At the ML-r²SCAN level, Pd6Al2ScMg8Li3 [R-3] shows a Drude plasma frequency of 4.5 eV. At the ML-DD-RSH-CAM level, a native silicon interstitial in CaSi7N10 [Pc] (remark: further charges may be stable) shows a donor level (+/0) above E_v of 4.3 eV. At the ML-r²SCAN level, MgRb2GeSb4S9 [P1] shows an effective mass of a hole (m*_h) of 2.2 m_0. According to ML-r²SCAN, Bi2CaSe2Te2 [P2/m] has a high-frequency dielectric constant ε_∞ (r2SCAN) of 13. According to ML-r2SCAN+rVV10, intermetallic Ho6ZnMg2 [P-62m] has a bulk modulus B of 48 GPa. According to ML-optB86b-vdW, the lithium calcium cadmium antimonide Li2CaCdSb2 [Pmc21] has an E_f of -0.7 eV/atom. According to ML-r²SCAN, a V3Ge/InGaAs2(110) Schottky junction has an interfacial energy per unit area (γ_int) of 0.9 J m⁻². According to ML-r²SCAN, CaAl2Ge2O7(OH)2·H2O [Cmcm] has an electron effective mass of 0.4 m_0. According to ML-HSE, Sc8Sb4Te3 [C2/m] has a predicted VBM–CBM gap of 0.0 eV. According to ML-r²SCAN, WYBaCsO6(30-1) surface [P21/c] has a surface formation energy of 0.9 J m⁻². At the ML-r²SCAN level, beryllium molybdate (BeMoO4) [I-4] shows a bulk modulus B of 11 GPa. At the ML-r²SCAN level, a (111)-oriented surface of barium divanadate (Ba2V2O7) [Cmc21] (from the bulk band edges) shows an ionisation energy of 6.1 eV. According to ML-HSE, Nb2LaCaO3N3 [Pm] has a predicted VBM–CBM gap of 2.4 eV. At the ML-r²SCAN level, a neutral hafnium monovacancy in HfBi2O4S [Pc] (Hf-rich) shows a formation energy E_f of 12.5 eV. According to ML-r2SCAN+rVV10, GaGeTe(0001) on a tetragonal GeO2(110) substrate (remark: this method failed a lab check) has a work of separation W_sep of 0.3 J m⁻². At the ML-HSE06 on a learned potential's paths level, uranium vacancy migration in lithium uranium sulfide Li5US5 [C2/m] (ion charge: 2, path: the easiest) shows a diffusion barrier of 1.9 eV. At the ML-r²SCAN level, Y2Ti [P63/mmc] shows a bulk modulus B of 50 GPa. According to ML-r²SCAN, the (110) surface of Mg15InSi15BAs32 [P1] has a surface formation energy of 0.7 J m⁻². At the ML-r2SCAN+rVV10 level, α-In2Se3 monolayer (octahedral In down) supported on WSi2(110) shows an ideal work of separation (unrelaxed) of 1.4 J m⁻². According to ML-evGW0, the cadmium zinc selenide CdZnSe2 [Pna21] has a predicted VBM–CBM gap of 2.4 eV. At the ML-r²SCAN level, BiSb3Te3 [P3m1] shows a shear modulus of 17 GPa. At the ML-r2SCAN+rVV10 level, C9H13Br2N3O [P-1] shows an electron effective mass of 6 m_0. At the ML-r²SCAN level, a (101)-oriented surface of indium sodium bromide InNaBr4 [Pnna] shows a surface formation energy of 0.1 J m⁻². At the ML-r²SCAN level, intermetallic ZrPdPtZn [F-43m] shows an E_f of -0.8 eV/atom.